Estimates, from a fitted model

# ML-estimated band gap [eV]
MgCd4Se4S | 2.24
Ba2B4Na2O9 | 5.04
Bi0.95Sb0.05I3 | 1.81
Zn0.3Ga0.64P0.7S0.36 | 2.33
Cu1.8Ag0.2ZnSnS4 (#82) | 1.49
MgPdPt2S6 | 1.10
BHg2AgO4 | 2.19
GaO4V | 3.03